ML-r2SCAN+U and HSE06 predicts that CaMn4O12Sr2 (space group Fdd2) has an optical permittivity ε_opt of 5.1.

ML-r2SCAN and r2SCAN+rVV10 predicts that F8TeTi (space group P212121) has an optical permittivity ε_opt of 2.6.

ML-r²SCAN predicts that La4MnOSe6 (space group P63mc) has an ion-clamped dielectric constant (r²SCAN) of 7.7.

ML-HSE gives CaO8Ra3Ti2 (space group P-3m1) an optical permittivity ε_opt of 3.5.

ML-r2SCAN and r2SCAN+rVV10 predicts that AlNO4 (space group I-4) has an optical permittivity ε_opt of 2.1.

ML-r2SCAN+U and HSE06 gives ZnV5O10 (space group P1) an optical permittivity ε_opt of 6.3.

ML-HSE gives K2Sr8Te9 (space group R-3m) an optical permittivity ε_opt of 4.9.

ML-r²SCAN predicts that Cs3Na3Ru2Se6 (space group Cc) has an optical permittivity ε_opt of 5.7.

ML-HSE gives F4RbTi (space group Cmcm) an optical permittivity ε_opt of 2.1.

ML-HSE gives Ag3As4Ga2K3O16 (space group P-1) an optical permittivity ε_opt of 3.0.

ML-HSE gives CsCaCuCl4 (space group P21/m) an optical permittivity ε_opt of 2.8.

ML-HSEsol predicts that ordered Hg0.25Zn0.75Se (space group P31m) has an optical permittivity ε_opt of 6.8.

ML-r²SCAN gives I2MgO6 (space group P21) an ion-clamped dielectric constant (r²SCAN) of 3.5.

ML-r²SCAN gives P4Sc2Sr3 (space group C2/c) an ion-clamped dielectric constant (r²SCAN) of 7.1.

ML-HSE predicts that Cl4Cs2Sr (space group I4/mmm) has an optical permittivity ε_opt of 2.4.

ML-HSE predicts that C18Ca15Li2Mo3O (space group Ia-3) has an optical permittivity ε_opt of 7.7.

ML-HSE predicts that CaPdAs2O7 (space group Imma) has an optical permittivity ε_opt of 3.8.

ML-HSE gives Br4Li2Mg (space group Cmmm) an optical permittivity ε_opt of 3.2.

ML-r2SCAN and r2SCAN+rVV10 predicts that BaHgSb2Sr (space group Cmc21) has an optical permittivity ε_opt of 12.

ML-r2SCAN and HSE06 gives NiO9Rb3V2Zn (space group C2/m) an optical permittivity ε_opt of 3.6.

ML-r²SCAN predicts that InS4Tl5 (space group P21/m) has an ion-clamped dielectric constant (r²SCAN) of 10.

ML-HSE06, on the structure from r2SCAN+U predicts that MgO6Ta2 (space group P-1) has an optical permittivity ε_opt of 3.8.

ML-r²SCAN gives Cd2Hg2Se5Zn (space group I-4m2) an ion-clamped dielectric constant (r²SCAN) of 9.

ML-r2SCAN+U and HSE06 gives Sr2CoF6 (space group P21) an optical permittivity ε_opt of 2.2.

ML-r2SCANh predicts that K13N11Re2W (space group Pmmn) has an optical permittivity ε_opt of 3.5.

ML-r²SCAN gives F6GeTi (space group P1) an optical permittivity ε_opt of 2.7.

ML-HSE gives MoMnCr2O6 (space group R3) an optical permittivity ε_opt of 5.9.

ML-r²SCAN predicts that ClO3Ra2Y (space group P4/nmm) has an ion-clamped dielectric constant (r²SCAN) of 3.7.

ML-HSE predicts that Hf2O5Sr (space group P21) has an optical permittivity ε_opt of 3.7.

ML-r²SCAN predicts that Ca2F7La (space group P3m1) has an optical permittivity ε_opt of 2.5.

ML-HSE gives B8Bi21O21S24Sb3Se3 (space group P-1) an optical permittivity ε_opt of 7.7.

ML-HSE gives O12Si3TeZn7 (space group P-43n) an optical permittivity ε_opt of 3.3.